Calculated results with some random noise added

formula  system  functional  remark  result
bulk 2H-MoS2  nearest-neighbour pair of F occupying one S site and the W-on-Mo substitution  approximate HSE06  -  binding energy (positive if they attract) (between neutral defects) -0.17 eV
rhombohedral LaAlO3  substitutional Si on the Al sublattice beside substitutional Mg on the Al sublattice  approximate HSE06  -  neutral complex dissociation energy 5.25 eV
Hf0.5Zr0.5O2 in hafnia's polar orthorhombic form, with Hf and Zr in alternate (001) planes  H interstitial and the Sr_Hf substitutional defect side by side  approximate HSE06  the host may rearrange around Sr_Hf–H_i(+2); the host may rearrange around Sr_Hf(+1)  fixed-charge binding energy (q = +2) 0.53 eV
crystalline InGaZnO4, with Ga and Zn ordered in rows  Mg atom occupying a Zn site beside an Al atom occupying a Zn site  approximate HSE06  -  binding energy (positive if they attract) (between neutral defects) 0.15 eV
wurtzite ZnO  substitutional N on the O site and a vacancy on the Zn sublattice side by side  approximate HSE06  N_O–v_Zn(+3) can rearrange into a lower defect; N_O–v_Zn can rearrange into a lower defect; the host may rearrange around N_O(+3)  binding energy for N_O(+3) + v_Zn(0) → N_O–v_Zn(+3) 5.12 eV
α-quartz SiO2  Sn_Si-V_O pair  approximate HSE06  -  binding energy (positive if they attract) (Sn_Si(-1) + v_O(0) → Sn_Si–v_O(-1)) 1.84 eV
zinc-blende InP  complex of beryllium on the indium site and an O_P substitution  approximate HSE06  -  association energy for Be_In(-1) + O_P(+1) → Be_In–O_P(0) 0.89 eV
c-In2O3  nearest-neighbor pair of substitutional silicon on the indium sublattice and fluorine at an oxygen site  approximate HSE06  -  binding energy, neutral complex from neutral partners 0.6 eV